ML-r2SCAN+rVV10 with HSE06 band edges predicts that MoTe₂ monolayer on a Pt(111) electrode (remark: this method failed a lab check) has an electron injection barrier of 0.9 eV.
ML-r2SCAN+rVV10 with HSE06 band edges predicts that monolayer α-In2Se3 (octahedral In down) on NbSe2 (remark: this method failed a lab check) has an electron injection barrier of 0.3 eV.
ML-r2SCAN+rVV10 with HSE06 band edges gives GaSe monolayer on a ZrSiS electrode (remark: this method failed a lab check) an electron injection barrier of 1.5 eV.
ML-r2SCAN+rVV10 with HSE06 band edges gives WSi₂N₄ monolayer on a TaN(110) electrode (remark: this method failed a lab check) an electron injection barrier of 0.5 eV.
ML-r2SCAN+rVV10 with HSE06 band edges gives TiS₃ monolayer on a RhTe₂ electrode (remark: this method failed a lab check) an electron injection barrier of 0.5 eV.
ML-r2SCAN+rVV10 with HSE06 band edges predicts that MoSSe monolayer (S side down) on a Pb(100) electrode (remark: this method failed a lab check) has an electron injection barrier of 0.3 eV.
ML-r2SCAN+rVV10 with HSE06 band edges predicts that MoSSe monolayer (Se side down) on a TiC(100) electrode (remark: this method failed a lab check) has an electron injection barrier of 0.9 eV.
ML-r2SCAN+rVV10 with HSE06 band edges predicts that GaTe monolayer on an AuAl₂(111) electrode (remark: this method failed a lab check) has an electron injection barrier of 0.6 eV.
ML-r2SCAN+rVV10 with HSE06 band edges predicts that ZrS₃ monolayer on a ZrSiTe electrode (remark: this method failed a lab check) has an electron injection barrier of 0.3 eV.
ML-r2SCAN+rVV10 with HSE06 band edges gives antimonene monolayer on an IrO₂(110) electrode (remark: this method failed a lab check) an electron injection barrier of 0.8 eV.
ML-r2SCAN+rVV10 with HSE06 band edges gives HfS₂ monolayer on a PtTe₂ electrode (remark: this method failed a lab check) an electron injection barrier of 0.2 eV.
ML-r2SCAN+rVV10 with HSE06 band edges predicts that MoTe₂ monolayer on a Ti₃C₂Cl₂ electrode (remark: this method failed a lab check) has an electron injection barrier of 0.9 eV.